Surrogate-model predictions for possibly hypothetical materials

Formula; Space group; System; Functional; Remark; Result
Tl2SrCeSe4; P3m1, trigonal; -; ML-r2SCAN+rVV10 shifted to the HSE06 gap; -; direct-transition absorption coefficient α(589 nm) 7.8 per μm
Ag2MgSnSe4; I-42m, tetragonal; V_{Ag} defect; ML-HSE06; further charges may be stable; E_CBM - E(0/-) 0.99 eV
Ba2GeSb2; Cmc21, orthorhombic; -; ML-r2SCAN+rVV10 and r2SCAN; -; magnitude of the hydrostatic piezoelectric strain constant 2.56 pC/N
PrNd3Y4Se12; P-4m2, tetragonal; -; ML-r2SCAN+rVV10 and r2SCAN; -; polaron effective mass mp* (holes) 0.79 m_0
RhGaTeO6; Pm, monoclinic; -; ML-r2SCAN+U; -; vibrational contribution to the free energy at 50 K 76.7 meV/atom
CuZn(110)/yttrium orthoaluminate (010) interface; -; -; ML-r2SCAN+rVV10; this method failed a lab check; wetting angle 83 °
CsTiF3; C2/m, monoclinic; -; ML-r2SCAN+U+rVV10 shifted to the HSE06 gap; -; Δn (long-wavelength limit) 0.129
Cu2SeO5; P21/c, monoclinic; at 300 K; ML-r2SCAN; -; lattice thermal conductivity including grain-boundary scattering (100 nm grains) 2.13 W/m·K